Machine-learning estimates, not calculations

{"formula": "film of Sc₂C(101̄0) on CaF₂(111)", "xc": "ML-estimated r²SCAN+rVV10", "remark": "this method failed a lab check: work of separation", "work of separation (WoS) [J m⁻²]": 0.96}